Approximate values from a learned model (not calculations).

AlGeTe<sub>3</sub> in Cmc2<sub>1</sub> | ML-r2SCAN+rVV10 | cohesive energy 3.29 eV/atom
ScRh<sub>4</sub>Al<sub>3</sub> in I4/mmm | ML-DFT (r2SCAN) | cohesive energy 5.76 eV/atom
MgCu<sub>2</sub>SnN<sub>8</sub> in Pna2<sub>1</sub> | ML-r2SCAN+rVV10 | cohesive energy 4.18 eV/atom
FePdO<sub>3</sub> in R3c | ML-DFT (r2SCAN) | cohesive energy 4.47 eV/atom
KH4C3N3O4 in Pm | ML-r2SCAN+rVV10 | cohesive energy 4.81 eV/atom
V6O in P-31m | ML-DFT (r2SCAN) | cohesive energy 5.12 eV/atom
SrCa8 in I4/mmm | ML-DFT (r2SCAN) | cohesive energy 2.06 eV/atom
Sb<sub>2</sub>Po<sub>2</sub>S in R-3m | ML-r2SCAN+rVV10 | cohesive energy 2.79 eV/atom
Ge<sub>3</sub>As<sub>2</sub>S<sub>6</sub> in R-3m | ML-r2SCAN+rVV10 | cohesive energy 3.51 eV/atom
Ga<sub>5</sub>Ti<sub>2</sub>As in Cm | ML-DFT (r2SCAN) | cohesive energy 3.72 eV/atom
RbP2S6 in Fdd2 | ML-r2SCAN+rVV10 | cohesive energy 3.46 eV/atom
CaSnSb<sub>2</sub> in I-42d | ML-DFT (r2SCAN) | cohesive energy 2.99 eV/atom
Pt<sub>3</sub>Si<sub>2</sub> in I4/mmm | ML-DFT (r2SCAN) | cohesive energy 5.83 eV/atom
LiZn<sub>2</sub>BO<sub>4</sub> in Pmn2<sub>1</sub> | ML-DFT (r2SCAN) | cohesive energy 4.85 eV/atom
MgCdGe in P-62m | ML-DFT (r2SCAN) | cohesive energy 2.30 eV/atom
SrCaGe<sub>2</sub>N<sub>4</sub> in I-4 | ML-DFT (r2SCAN) | cohesive energy 4.51 eV/atom